Estimated by a model fitted to DFT

Task: estimate the surrogate r2SCAN+rVV10 result for YScO3(100) [Pnma] deposited on LaGaO3(001) [Pnma].
Answer: ideal work of separation 3 J/m²

Task: estimate the surrogate r2SCAN+rVV10 result for Fd-3m SrPd2(100) on Fm-3m PbS(100) (remark: this method failed a lab check: work of separation).
Answer: ideal work of separation 1.3 J/m²

Task: estimate the surrogate r2SCAN+rVV10 result for V(110) [Im-3m] deposited on V3Ge(110) [Pm-3n].
Answer: ideal work of separation 5.1 J/m²

Q: What does surrogate r2SCAN+rVV10 give for Li(110)/YAlO3(010) (remark: this method failed a lab check: a work of adhesion's change between two substrates)?
A: The ideal work of separation is 3 J/m².

Task: estimate the surrogate r2SCAN+rVV10 result for SnSe2(0001) [P-3m1] deposited on TlBiTe2(0001) [R-3m].
Answer: ideal work of separation 0.3 J/m²

Task: estimate the surrogate r2SCAN+rVV10 result for Ta4N5(100) [I4/m] deposited on Al(100) [Fm-3m].
Answer: ideal work of separation 1.9 J/m²

Task: estimate the surrogate r2SCAN+rVV10 result for Cmcm NbB(111) on Imm2 SrSi6N8(100) (remark: this method failed a lab check: work of separation).
Answer: ideal work of separation 2.8 J/m²

Task: estimate the surrogate r2SCAN+rVV10 result for MoGe2(100) [Pnma] deposited on NbGe2(0001) [P6_222].
Answer: ideal work of separation 2.6 J/m²

Q: What does surrogate r2SCAN+rVV10 give for Pm-3m Ba3SnO(100) on Pm-3m NbIr3(100)?
A: The ideal work of separation is 2.8 J/m².

Q: What does surrogate r2SCAN+rVV10 give for Ni3B(001) [Pnma] deposited on Mg(10-10) [P6_3/mmc]?
A: The ideal work of separation is 3.7 J/m².

Q: What does surrogate r2SCAN+rVV10 give for P4/mmm SrNb4O6(001) on P42/nmc HfO2(001) (remark: this method failed a lab check: work of separation)?
A: The ideal work of separation is 1.4 J/m².

Task: estimate the surrogate r2SCAN+rVV10 result for RuB2(110) [Pmmn] deposited on Ca(110) [Fm-3m].
Answer: ideal work of separation 2.8 J/m²

Q: What does surrogate r2SCAN+rVV10 give for InGaAs2(100) [P-4m2] [zincblende (110)] deposited on AlInN2(100) [Pmc2_1] [wurtzite (11-20)]?
A: The ideal work of separation is 1.3 J/m².

Q: What does surrogate r2SCAN+rVV10 give for Im-3m V(111) on P63/mmc Ho(10-10)?
A: The ideal work of separation is 3.3 J/m².

Task: estimate the surrogate r2SCAN+rVV10 result for Nb5Te4(110) [I4/m] deposited on IrO2(110) [P4_2/mnm].
Answer: ideal work of separation 1.9 J/m²

Task: estimate the surrogate r2SCAN+rVV10 result for ScGe2(010) [Cmcm] deposited on PrN(100) [Fm-3m] (remark: this method failed a lab check: work of separation).
Answer: ideal work of separation 2.2 J/m²